Machine-learning estimates, not calculations

When Fm-3m Pt(110) on Cmcm TiSi2(010) is calculated with estimated r²SCAN+rVV10, the work of interfacial separation is 4.84 J m⁻². We ran estimated r²SCAN+rVV10 on a Sc2C(01-11) (P-3m1)/V3B2(100) (P4/mbm) junction and found that its work of interfacial separation is 3.41 J m⁻². When a film of Rh(001) on CaMoO4(112) is calculated with estimated r²SCAN+rVV10 (remark: this method failed a lab check: a work of adhesion's change between two substrates), the work of separation (WoS) is 1.08 J m⁻². When a FePt(100) (P4/mmm)/Tb2O2Te(102) (I4/mmm) junction is calculated with estimated r²SCAN+rVV10 (remark: this method failed a lab check: work of separation), the work of interfacial separation is 1.96 J m⁻².